Neural-network predictions for known or invented materials

| Crystal | Symmetry | Functional | Interband ε2 (1.25 eV) |
|---|---|---|---|
| Hf$_{6}$Sc$_{3}$VIr$_{7}$Ru | No. 65 | ML-DFT-r2SCAN | 30.9 |
| La$_{2}$PdIn | No. 225 | ML-DFT-r2SCAN | 19.5 |
| Pt$_{6}$AgCu | No. 123 | ML-DFT-r2SCAN | 39.5 |
| Sc$_{2}$Zn$_{17}$ | No. 166 | ML-DFT-r2SCAN | 31.4 |
| Y$_{3}$Pd$_{4}$Ga$_{2}$ | No. 12 | ML-DFT-r2SCAN | 25.2 |
| Cu$_{3}$MgFe$_{4}$O$_{12}$ | No. 204 | ML-r2SCAN+U | 7.7 |
| MgGe$_{6}$Bi$_{2}$ | No. 189 | ML-DFT-r2SCAN | 30.6 |
| MgAg$_{5}$Au$_{5}$ | No. 2 | ML-DFT-r2SCAN | 12.9 |
| Sb$_{3}$Te$_{5}$Pb$_{9}$S$_{24}$ | No. 166 | ML-r2SCAN+rVV10 | 2.44 |
| OsIr9Sn2 | Fdd2 | ML-DFT-r2SCAN | 49.9 |
| ordered GaNi$_{3}$Sb$_{0.75}$P$_{0.25}$ | No. 162 | ML-r2SCAN+rVV10 | 31.4 |
| Ti4Ga2CO | P-3m1 | ML-DFT-r2SCAN | 28.0 |
| Sc3Cu4Ga2 | P-3m1 | ML-DFT-r2SCAN | 28.6 |
| La$_{2}$Cu$_{4}$Si$_{3}$Au | No. 68 | ML-DFT-r2SCAN | 19.0 |
| Ca2Sc12In2Ir | P-42m | ML-DFT-r2SCAN | 29.5 |
| Ti4SiIrC2 | P-6m2 | ML-DFT-r2SCAN | 30.6 |
| Sc$_{2}$MgGa$_{10}$ | No. 139 | ML-DFT-r2SCAN | 58.9 |
| GdNi3 | P3m1 | ML-DFT-r2SCAN | 37.3 |
| Y$_{18}$Si$_{2}$GeS$_{15}$ | No. 221 | ML-DFT-r2SCAN | 3.04 |
| NbTc$_{2}$Si | No. 86 | ML-DFT-r2SCAN | 24.5 |
| Ba2RuO4 | I4/mmm | ML-DFT-r2SCAN | 0.083 |
| La$_{2}$RhSi | No. 11 | ML-DFT-r2SCAN | 24.6 |
| TaNiCuAl | F-43m | ML-DFT-r2SCAN | 25.0 |
| Hf4ZnC2As | P-6m2 | ML-DFT-r2SCAN | 22.6 |